amorphous Sn35Si29In21Ga15 oxide by ML-r2SCAN+rVV10 (remark: a learned potential made the glass) → density 5.2 g/cm³
a-SiO2–Sc3Al interface by ML-r²SCAN (remark: a learned potential made the glass) → unrelaxed work of separation 3.4 J/m²
a-P0.77Hf0.23O2.385 by ML-r2SCAN+rVV10 (remark: a learned potential made the glass) → density 3.6 g/cm³
β-(Al0.375Ga0.625)2O3/β-(In0.125Ga0.875)2O3, (010) orientation, at the in-plane lattice constant of β-AlGaO3 by an ML model of a dielectric-dependent hybrid with spin–orbit coupling (remark: this method failed a lab check) → hole barrier from the first layer into the second 0.0 eV
Ca3Cu2O4Br2 (Pm), (100) surface, from the bulk band edges by ML-HSE06 → ionization energy 6.5 eV
PtCu9Au2 (P4/mmm, tetragonal) by ML-r²SCAN → energy of formation -0.1 eV/atom
NaCd2Y2AsS4 (C2/m), (001) surface by ML-r2SCAN+rVV10 → surface energy 0.5 J/m2
Cs2MnSe3 (C2/m, monoclinic), (0 1 0) surface by ML-r2SCAN+rVV10 → surface energy 0.2 J/m2